Estimates for ideal, clean interfaces

With ML-predicted r2SCAN+rVV10, we obtain for the trigonal Ge2Sb2Te5(0001)/trigonal GeO2(10-10) interface an ideal work of separation (W_sep) of 0.61 J/m2.
Calculations on F-43m ZnSe(110) on P42/mnm ZnF2(110) with ML-predicted r2SCAN+rVV10 yield an ideal work of separation (W_sep) of 0.32 J/m2.
Calculations on Pm-3m HoRh(100) on P63/mcm Ta5N6(10-10) with ML-predicted r2SCAN+rVV10 yield an ideal work of separation (W_sep) of 4.2 J/m2.
With ML-predicted r2SCAN+rVV10, we obtain for the hexagonal Sr(10-10)/CuAu-type NbIr(100) interface an ideal work of separation (W_sep) of 2.92 J/m2.
With ML-predicted r2SCAN+rVV10, we obtain for P42/mnm TaO2(110) on R-3m CaCN2(01-12) (remark: this method failed a lab check: work of separation) an ideal work of separation (W_sep) of 1.2 J/m2.
With ML-predicted r2SCAN+rVV10, we obtain for the orthorhombic CoGe2(111)/cubic Ca(100) interface an ideal work of separation (W_sep) of 2.38 J/m2.
Calculations on the D03 Fe3Si(110)/L12 ScRh3(110) interface with ML-predicted r2SCAN+rVV10 yield an ideal work of separation (W_sep) of 4.64 J/m2.
Calculations on the rhombohedral Pt3Te4(0001)/hexagonal Nb2GaC(0001) interface with ML-predicted r2SCAN+rVV10 yield an ideal work of separation (W_sep) of 2.46 J/m2.
With ML-predicted r2SCAN+rVV10, we obtain for the tetragonal Zr3Te(100)/cubic SrO(100) interface (remark: this method failed a lab check: work of separation) an ideal work of separation (W_sep) of 1.15 J/m2.
Calculations on the α-Ga(111)/tetragonal MgF2(110) interface with ML-predicted r2SCAN+rVV10 (remark: this method failed a lab check: work of separation) yield an ideal work of separation (W_sep) of 0.5 J/m2.
With ML-predicted r2SCAN+rVV10, we obtain for the hexagonal Pt2Ge(10-11)/cubic RhSi(100) interface an ideal work of separation (W_sep) of 2.87 J/m2.
Calculations on the rhombohedral Sb2Te3(0001)/cubic SrO(100) interface with ML-predicted r2SCAN+rVV10 yield an ideal work of separation (W_sep) of 0.38 J/m2.
With ML-predicted r2SCAN+rVV10, we obtain for the α-V3S(101)/hexagonal ZrNi3(0001) interface an ideal work of separation (W_sep) of 3.62 J/m2.
Calculations on the orthorhombic BaPd(111)/trigonal CaMg2As2(0001) interface with ML-predicted r2SCAN+rVV10 (remark: this method failed a lab check: work of separation) yield an ideal work of separation (W_sep) of 1.01 J/m2.
Calculations on the rhombohedral Bi2GeTe4(0001)/monoclinic ZrSe3(001) interface with ML-predicted r2SCAN+rVV10 yield an ideal work of separation (W_sep) of 0.29 J/m2.
With ML-predicted r2SCAN+rVV10, we obtain for the full-Heusler Co2MnAl(111)/orthorhombic Sr2Ge(100) interface (remark: this method failed a lab check: work of separation) an ideal work of separation (W_sep) of 1.87 J/m2.